A fitted model's guesses (not calculations).

| compound | space group | system | theory | remark | result |
|---|---|---|---|---|---|
| Zn3Te2 | R32 | (11-20) surface | ML-r2SCAN meta-GGA | - | adsorption energy of S by r2SCAN -0.4 eV |
| hexagonal CrSi$_2$ | P6$_2$22 | interstitial H atom | ML-HSE06 hybrid DFT | further charges may be stable | transition level above valence band (+1/0) 0.9 eV |
| Ga$_{0.5}$In$_{0.5}$Sb/AlSb$_{0.5625}$As$_{0.4375}$, (001) orientation, at the in-plane lattice constant of InSb | - | - | ML-HSE06+SOC | this method failed a lab check | electron barrier from the first layer into the second 0.3 eV |
| GaAs/Al$_{0.875}$Ga$_{0.125}$As$_{0.9375}$Sb$_{0.0625}$, (001) orientation, at the in-plane lattice constant of In$_{0.375}$Al$_{0.625}$As | - | - | ML-HSE06+SOC | this method failed a lab check | electron barrier from the first layer into the second 0.4 eV |
| monoclinic Ca$_4$NdO$_5$ | C2/m | - | ML-r2SCAN meta-GGA | - | formation energy -3.1 eV/atom |
| monoclinic NbIr$_4$ | C2/m | (111) surface | ML-r2SCAN meta-GGA | - | work function 4.8 eV |
| rhombohedral Y$_2$W$_2$O$_7$ | R3m | (11-20) surface | ML-r2SCAN meta-GGA | - | work function 3.3 eV |
| tetragonal MgBeSe$_2$ | I-42d | O on the Se site, defect formation energy minimized over growth conditions | ML-r²SCAN with HSE06 band edges | further charges may be stable | formation energy with Fermi level in mid gap 1.8 eV |